# Neural-network predictions for materials that may not exist (not first-principles results)

At the ML-r2SCAN+rVV10 level, AgCaOCl (I212121) shows a bulk modulus K of 58 GPa.